Learned estimates of DFT results for possibly hypothetical materials (not calculations).

- HfZrPd (space group Pnma): ML-DFT (r2SCAN) absorptance averaged over the solar spectrum in the opaque limit 43.4 %
- Ca2Ag3Sn (space group Fmmm, No. 69): ML-DFT (r2SCAN) absorptance averaged over the solar spectrum in the opaque limit 36.0 %
- LaAlRu (space group Imma, No. 74): ML-DFT (r2SCAN) absorptance averaged over the solar spectrum in the opaque limit 41.8 %
- Sr2Li4GeBi3 (space group P-4m2, No. 115): ML-DFT (r2SCAN) absorptance averaged over the solar spectrum in the opaque limit 50.7 %
- Sr7Ca2MgZn2Cd2 (space group P4/mmm, No. 123): ML-DFT (r2SCAN) absorptance averaged over the solar spectrum in the opaque limit 32.2 %
- PtGeZn2 (space group I4/mmm, No. 139): ML-DFT (r2SCAN) absorptance averaged over the solar spectrum in the opaque limit 36.0 %
- Zr3NiRh2Zn2Al (space group Amm2, No. 38): ML-DFT (r2SCAN) absorptance averaged over the solar spectrum in the opaque limit 40.3 %
- V4GaMoO8 (space group Fd-3m, No. 227): ML-DFT (r2SCAN) absorptance averaged over the solar spectrum in the opaque limit 79.1 %
- Sc3NiPt2ZnMg2 (space group Amm2, No. 38): ML-DFT (r2SCAN) absorptance averaged over the solar spectrum in the opaque limit 36.5 %
- BaLaRh2 (space group P21/m, No. 11): ML-DFT (r2SCAN) absorptance averaged over the solar spectrum in the opaque limit 47.7 %
- Ca3MgZn4 (space group P4/mmm, No. 123): ML-DFT (r2SCAN) absorptance averaged over the solar spectrum in the opaque limit 25.1 %
- Sc2Nb6SiP3 (space group P42/mcm, No. 132): ML-DFT (r2SCAN) absorptance averaged over the solar spectrum in the opaque limit 42.3 %
- Zr6Co7Al17 (space group Fm-3m, No. 225): ML-DFT (r2SCAN) absorptance averaged over the solar spectrum in the opaque limit 46.1 %
- Ru5Pt6Sn (space group Amm2, No. 38): ML-DFT (r2SCAN) absorptance averaged over the solar spectrum in the opaque limit 26.0 %
- La4Au5Ge (space group P4/mmm, No. 123): ML-DFT (r2SCAN) absorptance averaged over the solar spectrum in the opaque limit 38.7 %
- Rh4MoAu3 (space group P4/mmm, No. 123): ML-DFT (r2SCAN) absorptance averaged over the solar spectrum in the opaque limit 28.2 %